Properties predicted by machine learning for real and hypothetical materials (not first-principles results).

When As3 P1 Sn2 Zn2 (C2, No. 5) is calculated with ML-hybrid DFT (HSE06), the ε∞ is 11.4.
We ran ML-DFT (r2SCAN) on Bi1 O9 W2 Y1 (C2/c, No. 15) and found that its optical dielectric constant calculated with r2SCAN is 4.33.
When Bi1 Hf2 La1 O7 (P43, No. 78) is calculated with ML-hybrid DFT (HSE06), the ε∞ is 4.64.
When B2 Bi1 Ga1 Mg1 O7 (Cmm2, No. 35) is calculated with ML-hybrid DFT (HSE06), the ε∞ is 3.87.
We ran ML-hybrid DFT (HSE06) on Be1 Mg1 O2 (Pna21, No. 33) and found that its ε∞ is 2.83.
We ran ML-DFT (r2SCAN) on Ag1 In1 Se6 Sn2 (P-1, No. 2) and found that its optical dielectric constant calculated with r2SCAN is 8.4.
When O8 V3 Zn1 (P21/m, No. 11) is calculated with ML-DFT (r2SCAN), the ε∞ is 5.50.
When MoO3 (C2/m) is calculated with ML-hybrid DFT (HSE06), the ε∞ is 4.34.
When Al1 O4 Sb1 (Cmmm, No. 65) is calculated with ML-hybrid DFT (HSE06), the ε∞ is 3.57.
When Fe1 O4 Sr3 (C2/m, No. 12) is calculated with ML-r2SCAN+U and HSE06, the ε∞ is 3.75.
When CdLaF4 (I4/mcm) is calculated with ML-hybrid DFT (HSE06), the ε∞ is 2.76.
We ran ML-hybrid DFT (HSE06) on NaSiAgS3 (P21/c) and found that its ε∞ is 4.40.
When C18H10O4 (P-1) is calculated with ML-hybrid DFT (HSE06), the ε∞ is 3.32.
When Ba1 Ni2 O15 Sc8 (Cmc21, No. 36) is calculated with ML-r2SCAN+U and HSE06, the ε∞ is 4.07.
When Ba8MgSn7O16 (Cm) is calculated with ML-DFT (r2SCAN), the optical dielectric constant calculated with r2SCAN is 5.18.
When Ag4 Hf3 S8 (P213, No. 198) is calculated with ML-DFT (r2SCAN), the optical dielectric constant calculated with r2SCAN is 7.94.
We ran ML-PBE0 on Hf1 La2 O5 (Cmcm, No. 63) and found that its ε∞ is 3.46.
We ran ML-DFT (r2SCAN) on Ba3 Lu2 O6 (Pmma, No. 51) and found that its ε∞ is 3.89.
When O2 Si7 Y2 (R-3m, No. 166) is calculated with ML-hybrid DFT (HSE06), the ε∞ is 9.3.
When Ag1 Al1 S1 Te1 (I212121, No. 24) is calculated with ML-hybrid DFT (HSE06), the ε∞ is 6.19.
We ran ML-r2SCAN+U and HSE06 on F11 Fe1 Na1 Zr2 (C2/m, No. 12) and found that its ε∞ is 2.13.
When O13 Sr5 Ti2 Zr2 (P4212, No. 90) is calculated with ML-DFT (r2SCAN), the ε∞ is 4.50.
When CoCu2Si6Ge2SO21 (C2/m) is calculated with ML-r2SCAN+U and HSE06, the ε∞ is 2.79.
We ran ML-DFT (r2SCAN) on Ag2CdSiSe4 (I-4) and found that its optical dielectric constant calculated with r2SCAN is 7.04.
When N2 P1 S1 Sc1 Th2 (R3m, No. 160) is calculated with ML-DFT (r2SCAN), the optical dielectric constant calculated with r2SCAN is 9.5.
We ran ML-hybrid DFT (HSE06) on Rb2 Se3 Te1 (P21/c, No. 14) and found that its ε∞ is 4.10.
When Cl1 La1 Nb2 O6 (Pnma, No. 62) is calculated with ML-hybrid DFT (HSE06), the ε∞ is 4.49.
When Ba1 Ca1 S3 Zn1 (Cmcm, No. 63) is calculated with ML-DFT (r2SCAN), the ε∞ is 4.83.
When Ge3 Hg2 Pu2 Rb2 Se13 (Cm, No. 8) is calculated with ML-r2SCAN and r2SCAN+rVV10, the ε∞ is 6.89.
When Cs3 Si1 Te3 (C2/m, No. 12) is calculated with ML-hybrid DFT (HSE06), the ε∞ is 4.43.
When K1 N5 O2 Ti1 (Cc, No. 9) is calculated with ML-DFT (r2SCAN), the ε∞ is 3.74.
We ran ML-HSE06, on the structure from r2SCAN+rVV10 on Au1 Rb1 Te3 Th1 (Pnma, No. 62) and found that its electronic contribution to the relative permittivity at the HSE06 level is 7.18.